Compound, Symmetry, System, Method, Remark, Result
melt-quenched amorphous 54.9BaO-35.2SiO2-9.9Ga2O3 (mol%), -, -, ML-r2SCAN with HSE06's shift, a learned potential made the glass; this method failed a lab check, predicted Tauc-plot optical bandgap 5.06 eV
Sr2MgWO6, Fm-3m, (001) surface, ML-r2SCAN, -, ionization potential (IP) 4.64 eV
Y3Ho7Co6Ni2Sn27, #12, -, ML-r2SCAN, -, ħω_p 2.22 eV
Y3ScSr, Cmcm, -, ML-r2SCAN, -, predicted band gap 0.00 eV